Compound & Space group & System & Method & Remark & Result \\
\hline
ScTaO₄ & P2/c, #13 & scandium-site vanadium & ML-DD-RSH-CAM & further charges may be stable & transition level above valence band (0/-1) 4.68 eV \\
Ni(111) on CaF2(110) (fluorite structure) & - & - & ML-r2SCAN+rVV10 & this method failed a lab check & work of separation 0.60 J/m² \\